Estimates for ideal, clean interfaces

ML-predicted r2SCAN+rVV10 run on monoclinic HgCdO2(11-1)/tetragonal MnO2(101) interface finished: interface separation energy = 1.27 J m⁻²
ML-predicted r2SCAN+rVV10 run on Fm-3m CdF2(110) on I-42m Zr3GeO8(001) finished: interface separation energy = 1.03 J m⁻²
ML-predicted r2SCAN+rVV10 run on P63/mmc Sr(10-11) on R-3m RbTmO2(10-11) (remark: this method failed a lab check: work of separation) finished: interface separation energy = 0.89 J m⁻²
ML-predicted r2SCAN+rVV10 run on W2B(101) (CuAl2 type)/Tl(0001) interface (remark: this method has passed no lab check, and failed one on pairs that react) finished: work of interfacial separation per unit area = 2.03 J m⁻²
ML-predicted r2SCAN+rVV10 run on β-DyH2(110)/face-centered cubic Au(111) interface finished: interface separation energy = 2.18 J m⁻²
ML-predicted r2SCAN+rVV10 run on I41/amd Mo2N(101) on Pnma Cr3C2(001) finished: interface separation energy = 5.07 J m⁻²
ML-predicted r2SCAN+rVV10 run on Pm-3n Mo3Si(100) on Fm-3m Cu(110) finished: interface separation energy = 4.01 J m⁻²
ML-predicted r2SCAN+rVV10 run on tetragonal AlInAs2(001) [zincblende (100)]/α-SrBr2(001) interface finished: interface separation energy = 0.34 J m⁻²
ML-predicted r2SCAN+rVV10 run on tetragonal Nb3B2(110)/t-ZrO2(100) interface (remark: this method failed a lab check: work of separation) finished: interface separation energy = 2.16 J m⁻²
ML-predicted r2SCAN+rVV10 run on P4/nmm InBi(001) on Fd-3m ZrMo2(100) finished: interface separation energy = 2.51 J m⁻²
ML-predicted r2SCAN+rVV10 run on Rh(001) on TaN-ended Ta2N(−12−11) (ε-Fe2N structure) (remark: this method has passed no lab check, and failed one on pairs that react) finished: work of interfacial separation per unit area = 5.67 J m⁻²
ML-predicted r2SCAN+rVV10 run on full-Heusler Co2FeSi(110)/B32 LiGa(110) interface finished: interface separation energy = 2.65 J m⁻²
ML-predicted r2SCAN+rVV10 run on Pm-3m SrTl(110) on Fm-3m Al(110) finished: interface separation energy = 1.74 J m⁻²
ML-predicted r2SCAN+rVV10 run on cubic TiN(100)/anti-ThCr2Si2-type Gd2BiO2(001) interface finished: interface separation energy = 2.05 J m⁻²
ML-predicted r2SCAN+rVV10 run on Pnma MoGe2(100) on P-421m BaS3(100) (remark: this method failed a lab check: work of separation) finished: interface separation energy = 1.52 J m⁻²
ML-predicted r2SCAN+rVV10 run on C2/c LuNbO4(110) on P212121 BeO2H2(001) finished: interface separation energy = 0.97 J m⁻²
ML-predicted r2SCAN+rVV10 run on hexagonal Co(10-10)/rhombohedral Pd20Te7(01-12) interface finished: interface separation energy = 2.72 J m⁻²
ML-predicted r2SCAN+rVV10 run on hexagonal Cd(0001)/tetragonal Nb3B2(110) interface finished: interface separation energy = 2.46 J m⁻²
ML-predicted r2SCAN+rVV10 run on P63/mmc Ho(0001) on C2/m NbTe2(20-1) finished: interface separation energy = 2.08 J m⁻²
ML-predicted r2SCAN+rVV10 run on body-centered cubic V(110)/cubic Fe(111) interface finished: interface separation energy = 5.37 J m⁻²
ML-predicted r2SCAN+rVV10 run on tetragonal Mo3B2(110)/tetragonal MgF2(100) interface (remark: this method failed a lab check: work of separation) finished: interface separation energy = 0.64 J m⁻²
ML-predicted r2SCAN+rVV10 run on YB6(111) (calcium hexaboride type)/Tl(0001) interface (remark: this method has passed no lab check, and failed one on pairs that react) finished: work of interfacial separation per unit area = 0.74 J m⁻²
ML-predicted r2SCAN+rVV10 run on Fm-3m Rh(110) on Ia-3 Dy2O3(110) (remark: this method failed a lab check: work of separation) finished: interface separation energy = 2.06 J m⁻²
ML-predicted r2SCAN+rVV10 run on cubic YB6(111)/cubic YZn(110) interface finished: interface separation energy = 2.35 J m⁻²
ML-predicted r2SCAN+rVV10 run on TaN(10-11) (P-62m)/rhombohedral NaNO3(10-11) interface (remark: this method failed a lab check: work of separation) finished: interface separation energy = 1.09 J m⁻²
ML-predicted r2SCAN+rVV10 run on orthorhombic Sr2PdO3(001)/cubic RuGe(100) interface finished: interface separation energy = 0.87 J m⁻²
ML-predicted r2SCAN+rVV10 run on Si-terminated RuSi(111) (caesium chloride type)/Re(0001) interface (remark: this method has passed no lab check, and failed one on pairs that react) finished: work of interfacial separation per unit area = 4.29 J m⁻²
ML-predicted r2SCAN+rVV10 run on P63/mmc NiAs(10-10) on R-3 MnTiO3(0001) (remark: this method failed a lab check: work of separation) finished: interface separation energy = 0.7 J m⁻²
ML-predicted r2SCAN+rVV10 run on P63/mmc NiSb(10-11) on P-3m1 TiTe2(0001) finished: interface separation energy = 1.03 J m⁻²
ML-predicted r2SCAN+rVV10 run on cubic CdF2(110)/tetragonal BaTiO3(100) interface finished: interface separation energy = 1.57 J m⁻²
ML-predicted r2SCAN+rVV10 run on rhombohedral Sb(0001)/hexagonal CaAgAs(10-10) interface (remark: this method failed a lab check: work of separation) finished: interface separation energy = 0.87 J m⁻²
ML-predicted r2SCAN+rVV10 run on tetragonal SrS2(112)/cubic Mg2Sn(110) interface finished: interface separation energy = 1.32 J m⁻²